Estimated by a model fitted to DFT

estimated r2SCAN predicts that interstitial W diffusion in Si (Fd-3m, no. 227) (diamond-cubic, q=0) has a migration barrier of 2.12 eV. estimated r2SCAN predicts that vacancy-mediated Mn diffusion on the Ge sublattice in Ge (Fd-3m, no. 227) (diamond-cubic, q=0) has a migration barrier of 0.88 eV. ML-HSE06 gives I migration by the vacancy mechanism in CdTe (F-43m) (zinc-blende, on Te's site, paired with a vacancy of Te, charge +3) a migration barrier of 1.27 eV. surrogate r2SCAN predicts that interstitial W diffusion in AlLaO₃ (R-3c, no. 167) (rhombohedral, q=+6) has a migration barrier of 3.63 eV. ML-predicted HSE06 predicts that Cd migration by the vacancy mechanism in Y2O3 (Ia-3) (bixbyite, on Y's site, paired with a vacancy of Y, charge -4) has a migration barrier of 2.39 eV. ML-estimated r2SCAN predicts that interstitial Si diffusion in GaN (P6₃mc, no. 186) (wurtzite, q=0) has a migration barrier of 1.23 eV. ML-r2SCAN predicts that interstitial I diffusion in MoS₂ (P6₃/mmc, no. 194) (bulk 2H, q=+1) has a migration barrier of 0.67 eV. surrogate HSE06 gives interstitial S diffusion in ZrO₂ (P4₂/nmc, no. 137) (tetragonal, q=+2) a migration barrier of 1.55 eV.